Approximate values: calculated results with some random noise added.

For the vacancy formation energy of migration of the Re_Pt–V_Pt pair in platinum, approximate r2SCAN yields about 0.70 eV.
Applied to monoclinic Te2O5(100)/orthorhombic Ca2Si(001), approximate r²SCAN+rVV10 gives the work of separation as about 4.1 J m⁻².
System: a bilayer with HfSe3 on top of HfS3; functional: approximate r²SCAN+rVV10 with HSE06 band edges; conduction-band edge of the top layer above that of the bottom layer: about 0.0 eV.
The approximate r²SCAN+rVV10 with HSE06 band edges number for the conduction-band edge of the film above that of the substrate of a hexagonal AlN(0001)B/cubic GaN(111)A heterostructure is about 1.1 eV.
The approximate r2SCAN result for the energy barrier for three-dimensional migration of migration of the N_Si–V_Si pair in 3C-silicon carbide (F-43m, #216, q = +1, unpaired electrons: 2) (remark: In r2SCAN a form with the empty site further from the guest, or the host further rearranged, lies up to 0.4 eV below the lowest compact form; In r2SCAN the search met a form with two or more host atoms on other elements' sites, 6.0 eV under the path's top; The r2SCAN search in 128 sites also met a path whose top is at only about 4.5 eV) is about 5.7 eV.
For the N-segregated Σ11(113) GB of Ir (2× cell, interstitial position 1), approximate r2SCAN gives the segregation energy per point defect as about 0.6 eV.
Question: For substitutional Sc on the Al or Ga site at the AlN/GaN(0001) heterointerface (2.85×10¹⁴ per cm²), what is the energy on the Ga site in the third GaN atomic layer relative to the main interface site in approximate HSE06? Answer: 0.08 eV.
The approximate HSE06+SOC number for the valence-band edge of the first layer above that of the second layer of the GaAs0.1875Sb0.8125/Zn0.375Mg0.625Se interface on a (110) InP substrate is about 2.3 eV.
What does approximate HSE06 give for the binding energy of the complex for Li_Al^-1 + Li_Al^-1 → (Li_Al-Li_Al)^-2 (positive if bound) of the Li–Li complex (Li_Al–Li_Al) in aluminum nitride (remark: Li_Al–Li_Al can rearrange into a lower defect)? 0.2 eV.
